Surrogate-model predictions

Calculations on interstitial Co paired with a N_i interstitial in diamond-cubic Ge (Fd-3m) with estimated HSE06 (remark: shallow levels aren't counted) yield a transition level for +1/0 relative to the VBM of 0.12 eV.
With estimated HSE06, we obtain for interstitial Fe next to interstitial Li in c-BN a binding energy of the pair in charge state +2 of -0.38 eV.
Calculations on the Si-on-Mo substitution and Ca occupying one Mo site on neighbouring sites in molybdenite (MoS2) (P63/mmc) with ML-estimated HSE06 (remark: shallow levels aren't counted) yield an energy of the 0/-1 transition below the conduction band bottom of 1.13 eV.
Calculations on vacancy-mediated Te diffusion in HfO2 (Pca21) (polar orthorhombic, on O's site, paired with a vacancy of O, charge +2) with ML-r2SCAN yield a migration enthalpy of 2.33 eV.
With ML-HSE06, we obtain for the 1NN complex of the Sr_Be substitutional defect with an interstitial Li atom in wurtzite BeO (P63mc) a binding energy with pair and constituents neutral of 0.88 eV.
With surrogate HSE06, we obtain for Na at a site normally held by Ge in the first coordination shell of substitutional Ga on the O site in alpha-quartz GeO2 (remark: shallow levels aren't counted) a distance of the +3/+2 level below the conduction band of 4.55 eV.
Calculations on a Hf_Ga substitution paired with interstitial hydrogen in wurtzite GaN (P63mc) with estimated HSE06 yield a binding energy when E_F lies at mid-gap of -0.27 eV.
Calculations on the Ag_Ga-Ta_Zn complex in InGaZnO4 (P2/m) (an ordered alloy) with ML-estimated HSE06 yield a binding energy (positive if they attract) (Fermi level at the valence band's top) of -0.16 eV.
With estimated HSE06, we obtain for interstitial Hf, q = +1 in Si3N4 (P63/m) (β-phase) a migration barrier of 1.1 eV.
Calculations on the 1NN complex of substitutional Li on the In site with Be at a site normally held by In in bixbyite In2O3 with ML-estimated HSE06 (remark: shallow levels aren't counted) yield a position of the -1/-2 level above the VBM of 1.95 eV.
Calculations on As substituting for Al next to S substituting for N in wurtzite AlN with ML-HSE06 (remark: shallow levels aren't counted) yield a E(+1/-1) − E_VBM of 4.27 eV.
With ML-HSE06, we obtain for the B-on-Mg substitution and S at a site normally held by O side by side in rock-salt MgO (remark: shallow levels aren't counted) a thermodynamic +3/+1 level above the valence band of 0.59 eV.